compound	symmetry	method	remark	result
Mg3BeS4	I-42m	ML-HSE06 hybrid DFT	-	electronic contribution to the dielectric constant 4.03
crystalline Al3Ti/a-Al2O3 gate stack, with 7 interfacial O atoms per nm²	-	ML-r2SCAN meta-GGA	a learned potential made the glass	unrelaxed interfacial separation energy per unit area 2.26 J m-2
Mn4SnO8	C2/m	ML-r2SCAN meta-GGA	without LO-TO splitting	highest-frequency Γ mode without LO–TO splitting 675 cm⁻¹
Aem2 Bi2TeO5(100) on Fd-3m Ge(100)	-	ML-r²SCAN+rVV10	this method failed a lab check	separation work 0.69 J m-2